Properties predicted by machine learning for real and hypothetical materials (not simulated directly).

| formula | functional | remark | Young contact angle θY [deg] |
|---|---|---|---|
| SiC (11−20) (4H structure) with a Ru (0001) overlayer | ML-r²SCAN+rVV10 | this method failed a lab check | 82 |
| LiF (110) (rock salt structure) with a RuAl (110) overlayer | ML-r²SCAN+rVV10 | this method failed a lab check | 141 |
| Ti(0001) on HfGeO4(112) (scheelite structure) | ML-r²SCAN+rVV10 | this method failed a lab check | 51 |
| SrO-terminated SrTiO₃ (001) (cubic perovskite structure) with a Mo (110) overlayer | ML-r²SCAN+rVV10 | this method failed a lab check | 134 |
| Cd(0001) on LiF(110) (rock salt structure) | ML-r²SCAN+rVV10 | this method failed a lab check | 100 |
| ZrSiO₄ (101) (zircon structure) with a Mg (0001) overlayer | ML-r²SCAN+rVV10 | this method failed a lab check | 53 |
| CaF₂ (110) (fluorite structure) with a Pt (001) overlayer | ML-r²SCAN+rVV10 | this method failed a lab check | 139 |
| YTaO₄ (−111) (M′-fergusonite structure) with a Pt (001) overlayer | ML-r²SCAN+rVV10 | this method failed a lab check | 123 |